# Surrogate-model predictions for real and hypothetical materials

Rb2CeSe3O12 (R-3m); ML-HSE06 hybrid DFT; estimated least direct gap: 3.9 eV
Cd3SbI2Cl (Pm); ML-HSE06 hybrid DFT; estimated least direct gap: 1.5 eV
Ag2NpBr6 (P-31m); ML-r2SCAN+rVV10; estimated least direct gap: 1.1 eV
Cs4FeCl6F (F-43m, no. 216); ML-HSE06 hybrid DFT; estimated least direct gap: 3.4 eV
Nb3AsP2O15 (P-4, no. 81); ML-HSE06 hybrid DFT; estimated least direct gap: 4.1 eV
Mg2TeO (R3m, no. 160); ML-r2SCAN meta-GGA; estimated least direct gap: 1.1 eV
Li2Zn4SiO7 (P2_12_12_1, no. 19); ML-r2SCAN meta-GGA; estimated least direct gap: 2.8 eV
Ca2MgHgTe4 (C2/m, no. 12); ML-HSEsol; estimated least direct gap: 1.4 eV
K2NaCl3 (Cmcm, no. 63); ML-HSE06 hybrid DFT; estimated least direct gap: 6.3 eV
Nd2NiO4 (Immm, no. 71); ML-HSE06 hybrid DFT (remark: 4f levels left out); estimated least direct gap: 3.3 eV
NaHI (C2/m, no. 12); ML-r2SCAN+rVV10; estimated least direct gap: 5.1 eV
Ra3Li8In6Sn2O12 (I422, no. 97); ML-HSE06 hybrid DFT; estimated least direct gap: 1.8 eV
Ni(HSeO3)2 (P2_1/c, no. 14); ML-r2SCAN meta-GGA; estimated least direct gap: 3.6 eV
Cs2Sc2PaTe6 (C2/m, no. 12); ML-r2SCAN+rVV10; estimated least direct gap: 0.6 eV
Li2Ag2UTe4 (C2/m, no. 12); ML-HSE06 hybrid DFT; estimated least direct gap: 1.3 eV
Ba2SeF2 (I4/mmm, no. 139); ML-HSE06 hybrid DFT; estimated least direct gap: 3.8 eV